Formula, Symmetry, Theory, Remark, Predicted lowest direct bandgap [eV]
trigonal LiBiTeBr2, "P3m1, trigonal", ML-r2SCAN+rVV10, -, 1.89
hexagonal AlIrO3, "P-6m2, hexagonal", ML-DFT-HSE06, -, 3.50
hexagonal BaP, "P-62m, hexagonal", ML-HSE06+D3, -, 1.38
tetragonal Sn2H26C6N7ClF12, "I4_1/amd, tetragonal", ML-r2SCAN+rVV10, -, 4.37
GaVO3, P63, ML-DFT-r2SCAN, -, 0.88
LiMg2LuF8, P-421m, ML-DFT-r2SCAN, -, 8.03
hexagonal RbAs4O6I, "P6/mmm, hexagonal", ML-DFT-HSE06, -, 4.16
orthorhombic Ca2TbCu2InO7, "Ima2, orthorhombic", ML-DFT-r2SCAN, 4f levels left out, 1.07
tetragonal Ba2CuSn2O7, "P-42_1m, tetragonal", ML-r2SCAN+U, -, 1.48
rhombohedral Mg7PbMn6O14, "R-3, rhombohedral", ML-r2SCAN+U, -, 2.35
monoclinic Li12MnO7, "C2, monoclinic", ML-DFT-HSE06, -, 4.24
rhombohedral TlUBr6, "R-3m, rhombohedral", ML-r2SCAN+U, -, 1.80
monoclinic BaAl2TeO6, "C2/c, monoclinic", ML-DFT-r2SCAN, -, 3.92
tetragonal Rb3Al3Po4Se2, "I4/mcm, tetragonal", ML-r2SCAN+rVV10, -, 2.03
monoclinic Zn2GaO2N, "C2, monoclinic", ML-DFT-HSE06, -, 2.41
triclinic K4Li3Cu2H19Ir3, "P-1, triclinic", ML-DFT-HSE06, -, 2.52